At the ML-r2SCAN level, a (13-3) slab of monoclinic Al5As3Se3 in #8 shows a surface formation energy of 0.69 J m⁻². At the ML-r2SCAN+rVV10 level, glassy Te0.53Se0.47 (remark: a learned potential made the glass) shows a Young's modulus of elasticity of 16.6 GPa. At the ML-r2SCAN+rVV10 with HSE06 band edges level, C2/c NdNbO4(22-1) on Ia-3 Sc2O3(100) (remark: 4f levels left out) shows a valence band step from the substrate to the film of -0.15 eV. At the ML-r2SCAN+U level, triclinic Mg2AlCr2Fe3Mo2O17 in #2 shows an electron band mass of 9.2 m_e. At the ML-r2SCAN level, a neutral F monovacancy in orthorhombic SnBrF in #19 (F-rich) shows a formation energy of 4.80 eV. According to ML-r2SCAN, rhombohedral CuLaAsSe in #160 has an average linear thermal expansion coefficient at 300 K of 11.5 ×10⁻⁶ K⁻¹. According to ML-r2SCAN, crystalline NiW on amorphous HfSiO4 with 4.5 O/nm² between them (remark: a learned potential made the glass; this method failed a lab check) has a gate electrode EWF of 4.88 eV. At the ML model of a dielectric-dependent hybrid with spin–orbit coupling level, a PbZr0.75Ge0.25O3/BiAl0.5Y0.5O3 heterostructure, coherently strained to (001)-oriented SrZr0.25Sn0.75O3 (remark: this method failed a lab check) shows a valence band step from the second layer to the first layer of 0.22 eV. At the ML-HSE06 level, Sn vacancy in P2Sn2O9 in Cc (remark: further charges may be stable) shows an acceptor ionization energy (0/−) of 2.04 eV. According to ML-r2SCAN, Ti with Cu in solid solution (750 K) has a free energy of grain boundary segregation of -0.41 eV. At the ML-r2SCAN with HSE06 band edges level, O vacancy in Y2O2S in P-3m1 (remark: further charges may be stable) shows a (+/0) defect level above the top of the valence band of 2.90 eV. At the ML-r2SCANh level, triclinic Sr23AgW7TcO48 in #2 shows a predicted E_g of 1.60 eV. At the ML-r2SCAN+D3 level, amorphous Ge46Te30Se24 (remark: a learned potential made the glass) shows a ΔE_form of -0.03 eV atom⁻¹. At the ML-r2SCAN level, the a-SiO2/a-HfO2 interface with B–Gd oxide interlayer (cation ratio 50:50) (remark: a learned potential made the glass; this method failed a lab check; the HfO2 is largely crystalline) shows a change in threshold voltage of -0.315 V. According to ML-r2SCAN, Mg2Y on GaN(000-1) has an interfacial energy of -0.64 J m⁻². At the ML-r2SCAN+rVV10 with HSE06 band edges level, RuAl(110) on ZnO(10−10) (wurtzite structure) shows an electron barrier height of -0.01 eV. At the ML-r2SCAN level, MnPtSi in Pnma shows a predicted E_g of 0.00 eV. At the ML-r2SCAN+rVV10 level, the triclinic Nb2Se9 (010)/cubic ZnS (100) interface, coincidence cell 2 (remark: this method failed a lab check) shows a W_sep of 0.55 J m⁻². According to ML-r2SCAN, a (201) slab of tetragonal Zr2CoB2 in #127 has a surface formation energy of 2.44 J m⁻². At the ML-RPBE level, the (102) surface of CdIn2Se4 in I-4 shows an E_ad of O using RPBE of 1.94 eV. At the ML-r2SCAN level, rhombohedral Si2O(O2)3 in #166 shows a predicted E_g of 3.10 eV. According to ML-r2SCAN, a (001) slab of monoclinic SrBiO3 (from the bulk band edges) has an ionization energy of 3.93 eV. At the ML-r2SCAN level, glassy Te0.74Sn0.26O2 (remark: a learned potential made the glass) shows a static dielectric constant of 18.4. At the ML-r2SCAN level, triclinic Al4Zn3SiGe2N10 in #2 (at 300 K) shows a κ_L (isotopically pure) of 52 W/(m·K).